Task: estimate the ML-RPBE result for the (20-1) facet of HfPdAg (C2/m, no. 12).
Answer: DFT (RPBE) adsorption energy for S* -2.2 eV

Task: estimate the ML model of the study of adsorption in HSE06 (starting from r²SCAN+rVV10's structures) result for the (0001) facet of Tc3C (P-6m2, no. 187).
Answer: S adsorption energy (HSE06) -2.8 eV

Task: estimate the ML-RPBE result for the (111) facet of ScHfRu2 (Fm-3m, no. 225).
Answer: DFT (RPBE) adsorption energy for H* -0.8 eV

Q: What does ML-RPBE give for the (111) surface of Sc3CoSb2 (Pnma)?
A: The OOH adsorption energy using the revised PBE functional of Hammer, Hansen and Nørskov is 1.6 eV.

Task: estimate the ML-r²SCAN result for the (21-30) surface of YZn4Ge2 (P63/mmc).
Answer: DFT-r2SCAN adsorption energy of atomic hydrogen -0.3 eV

Q: What does an ML model of the study of adsorption in HSE06 (starting from r²SCAN's structures) give for the (113) surface of Pt5InP (P4/mmm)?
A: The NH3 adsorption energy (HSE06) is -1.0 eV.

Q: What does ML-BEEF-vdW, on RPBE's structures give for the (211) facet of Nd6Mg23C (Fm-3m, no. 225)?
A: The energy of adsorption Ead of oxygen at the BEEF-vdW level is -2.8 eV.

Q: What does an ML model of the study of adsorption in HSE06+D4 (starting from r²SCAN's structures) give for the (101) surface of BaSr7Hf7ZrS24 (Pnma)?
A: The E_ads(F) from HSE06+D4 is -0.9 eV.